Rough figures, taken from calculations and perturbed at random

A complex of substitutional Sc on the Hf site and Sr substituting for Hf at nearest-neighbour separation in o-HfO2 (Pca21) was studied in approximate HSE06, where its energy of the -1/-3 transition above the valence band top equals 1.51 eV.

Si at a site normally held by Ga paired with Mn at a site normally held by Ga at nearest-neighbour distance in wurtzite GaN (P63mc) was studied in approximate HSE06, where its fixed-charge binding energy (q = +2) equals -0.18 eV.

A nearest-neighbor pair of Ti at an Al site and substitutional C on the O sublattice in α-Al2O3 was studied in approximate HSE06 (remark: C_O–Ti_Al(-3) has rearranged away from the named sites), where its pair binding energy at total charge -3 equals -1.02 eV.

A nearest-neighbor pair of a vacancy on the C site and substitutional Sc on the Si sublattice in 4H-SiC was studied in approximate HSE06, where its binding energy (positive if they attract) (Sc_Si(-1) + v_C(0) → Sc_Si–v_C(-1)) equals 3.16 eV.